## MnGeSi2N5 (space group Cm, #8)
ML-r2SCAN meta-GGA results
hole mass: 2.63 m_e